Mn₂FeZr₃ (space group P4/mmm, no. 123) by ML-r2SCAN => Drude plasma frequency 3.90 eV